Estimates for ideal, clean interfaces

Q: What does ML-estimated r2SCAN+rVV10 give for a film of rock-salt potassium fluoride (100) on orthorhombic indium phosphate (011)?
A: The work of separation is 0.5 J/m².

Q: What does ML-estimated r2SCAN+rVV10 give for a film of α-Al(111) on cubic LaPb₃(100)?
A: The work of separation is 1.5 J/m².